{"formula": "Nb–Hf–Sc–Zr–O glass (14.9 at.% Nb, 9.8 at.% Hf, 5.4 at.% Sc, 1.6 at.% Zr and 68.3 at.% O)", "xc": "ML-r2SCAN+rVV10", "remark": "a learned potential made the glass", "dens. [g/cc]": 5.91}
{"formula": "Ag6 Ba2 S6 Sr1", "sg": "R-3", "xc": "ML-DFT (PBEsol)", "formation enthalpy [eV/atom]": -0.92}